Machine-learned estimates follow: all values approximate what the named method would give, and none is a calculation or measurement. Some random noise has been added.

The surrogate r2SCAN functional places the solute segregation energy (energy with the dopant at its preferred interface site less that with it in the semiconductor) for Se occupying one Si site at the boundary between SiGe(110) and a film of TaB2 (remark: an idealized interface) at -2.2 eV.
For reference, the surrogate r2SCAN segregation energy (dopant energy at the best interface site minus that inside the semiconductor) for interstitial Na at the interface between HfB2 and Si(001) (remark: an idealized interface) is -1.7 eV.
In the case of an interstitial Pt atom at the boundary between Si(001) and a film of Eu (remark: an idealized interface), the dopant segregation energy (best interface site relative to the semiconductor interior, negative if the interface is preferred) from surrogate r2SCAN is about -7.1 eV.
Next is a single Zr interstitial where Ru meets SiGe(001) (remark: an idealized interface), where surrogate r2SCAN puts the best-site segregation energy (interface minus semiconductor interior) at -3.4 eV.
Within the surrogate r2SCAN approximation, the best-site segregation energy for a substitutional Al atom at the interface of NiAl (CsCl type) on Si(110) (remark: an idealized interface) takes the value -1.6 eV.
In the surrogate r2SCAN description of Al occupying one Si site where amorphous Si0.6Ca0.4O1.16N0.29 meets SiGe(001) (remark: an idealized interface; a learned potential made the glass), the interface segregation energy (referenced to the dopant inside the semiconductor, negative if the best interface site attracts it) is -0.88 eV.
